According to ML-HSE06 hybrid DFT, interstitial Ca (Ca_i) in Be3CaBa11Se3O15 (P-1, triclinic) (remark: further charges may be stable) has a donor level (+/0) above Ev of 2.23 eV.
According to ML-r²SCAN+rVV10 with HSE06 band edges, a Mo-on-Te antisite (MoTe) in MoZnTeO6 (P21212, orthorhombic) (remark: further charges may be stable) has a donor level (+/0) above Ev of 2.67 eV.
At the ML-HSE06 hybrid DFT level, Dy on Cu's site in Cu2MoS4 (P-42m) (remark: further charges may be stable; 4f levels left out) shows a donor level (+/0) above Ev of 1.41 eV.
At the ML-HSE06 hybrid DFT level, Cr on Mg's site in Mg2HgZnS4 (I-42m) (remark: further charges may be stable) shows a donor level (+/0) above Ev of 1.11 eV.
According to ML-HSE06 hybrid DFT, a Cl dopant on a Se site (Cl_Se) in VTaCu6Se8 (P-4m2, tetragonal) (remark: further charges may be stable) has a donor level (+/0) above Ev of 0.41 eV.
According to ML-HSE06 hybrid DFT, a F dopant on an O site (FO) in Y2Si3O9 (I213, cubic) (remark: further charges may be stable) has a donor level (+/0) above Ev of 5.68 eV.
At the ML-r²SCAN+rVV10 with HSE06 band edges level, Ce on In's site in InAl3Sb4 (P-43m) (remark: further charges may be stable) shows a donor level (+/0) above Ev of 0.06 eV.
According to ML-HSE06 hybrid DFT, a Mn dopant on a Sb site (MnSb) in Sr3Ba3Sb2N2 (P63/mmc, hexagonal) (remark: further charges may be stable) has a donor level (+/0) above Ev of 0.46 eV.
According to ML-r²SCAN+rVV10 with HSE06 band edges, a Ga-on-P antisite (GaP) in Ga2Sr3P4 (C2/c, monoclinic) (remark: further charges may be stable) has a donor level (+/0) above Ev of 0.32 eV.
According to ML-r²SCAN with HSE06 band edges, Ti on Ta's site in Ba4Ta2O9 (P63/m) (remark: further charges may be stable) has a donor level (+/0) above Ev of 1.33 eV.
At the ML-HSE06 hybrid DFT level, Br on Se's site in BaAsSe3 (P21/c) (remark: further charges may be stable) shows a donor level (+/0) above Ev of 1.22 eV.
According to ML-r²SCAN+rVV10 with HSE06 band edges, interstitial O (O_i) in BiAsO3 (P21/c, monoclinic) (remark: further charges may be stable) has a donor level (+/0) above Ev of 0.66 eV.